ilmenite-type CaSnO$_3$(0001) with a LaOBr(001) overlayer, lattice match 2
functional: ML-r2SCAN+rVV10 with HSE06 band edges
valence offset (film less substrate): -2.15 eV

SrO(100) with a WSe$_2$(0001) overlayer, lattice match 2
functional: ML-r2SCAN+rVV10 with HSE06 band edges
valence offset (film less substrate): 0.12 eV

C2/c BiVO4(010) on I41/a BaWO4(001)
functional: ML-r2SCAN+rVV10 with HSE06 band edges
valence offset (film less substrate): 1.07 eV

InSe(0001) [P-6m2] with a Na$_2$Se(111) overlayer
functional: ML-r2SCAN+rVV10 with HSE06 band edges
valence offset (film less substrate): 0.71 eV

Fm-3m CsF(110) on R-3m RbTmO2(10-14), fit 2
functional: ML-r2SCAN+rVV10 with HSE06 band edges
remark: 4f levels left out
valence offset (film less substrate): -2.87 eV

F-43m ZnSe(110) on Pnma Ca3SiO(001)
functional: ML-r2SCAN+rVV10 with HSE06 band edges
valence offset (film less substrate): -1.94 eV

Pnnm RuP2(010) on Cm AlGa3N4(010) [wurtzite (11-20)]
functional: ML-r2SCAN+rVV10 with HSE06 band edges
valence offset (film less substrate): 1.34 eV

BaSnO$_3$(100) with a PtO$_2$(100) overlayer, lattice match 2
functional: ML-r2SCAN+rVV10 with HSE06 band edges
valence offset (film less substrate): 0.69 eV

P21/c LaTaO4(001) on P63/mmc InSe(0001)
functional: ML-r2SCAN+rVV10 with HSE06 band edges
valence offset (film less substrate): -1.17 eV

Bi$_2$TeO$_6$(010) with a Bi$_2$In$_4$S$_9$(001) overlayer
functional: ML-r2SCAN+rVV10 with HSE06 band edges
valence offset (film less substrate): 1.26 eV

CdCN$_2$(01-12) with a SrO$_2$(001) overlayer
functional: ML-r2SCAN+rVV10 with HSE06 band edges
valence offset (film less substrate): -0.58 eV

BaB$_2$O$_4$(11-20) with a trigonal La$_2$O$_3$(0001) overlayer
functional: ML-r2SCAN+rVV10 with HSE06 band edges
valence offset (film less substrate): 1.17 eV

Te(10-10) with a RbCaF$_3$(110) overlayer, lattice match 2
functional: ML-r2SCAN+rVV10 with HSE06 band edges
valence offset (film less substrate): -4.97 eV

InF$_3$(01-12) with an InSb(111)A overlayer
functional: ML-r2SCAN+rVV10 with HSE06 band edges
valence offset (film less substrate): 5.69 eV

CaZrO$_3$(001) with a BaF$_2$(110) overlayer
functional: ML-r2SCAN+rVV10 with HSE06 band edges
valence offset (film less substrate): -3.06 eV

CdAs$_2$O$_6$(10-12) with a SiO$_2$(101) [P4$_3$2$_1$2] overlayer
functional: ML-r2SCAN+rVV10 with HSE06 band edges
valence offset (film less substrate): 0.00 eV

Pbcn CaB2O4(001) on P63mc CdSe(10-10)
functional: ML-r2SCAN+rVV10 with HSE06 band edges
valence offset (film less substrate): -1.95 eV

AgInS$_2$(101) with a PrN(100) overlayer
functional: ML-r2SCAN+rVV10 with HSE06 band edges
remark: 4f levels left out
valence offset (film less substrate): 0.83 eV

CaZnF$_4$(112) with an InGaAs$_2$(112) [zincblende (110)] overlayer
functional: ML-r2SCAN+rVV10 with HSE06 band edges
valence offset (film less substrate): 5.38 eV

P-421m AgYTe2(101) on Imma Zn2SnO4(001) [spinel (100)]
functional: ML-r2SCAN+rVV10 with HSE06 band edges
valence offset (film less substrate): 2.43 eV

tetragonal GeO$_2$(110) with a LaGaO$_3$(001) overlayer
functional: ML-r2SCAN+rVV10 with HSE06 band edges
valence offset (film less substrate): -0.41 eV

HfGeO$_4$(001) with a CaO$_2$(001) overlayer
functional: ML-r2SCAN+rVV10 with HSE06 band edges
valence offset (film less substrate): 1.92 eV

PdSe(001) with a Sr$_2$Ta$_2$O$_7$(010) overlayer
functional: ML-r2SCAN+rVV10 with HSE06 band edges
valence offset (film less substrate): -2.29 eV

cubic CdS(110) with a SiSe$_2$(010) overlayer
functional: ML-r2SCAN+rVV10 with HSE06 band edges
valence offset (film less substrate): 0.13 eV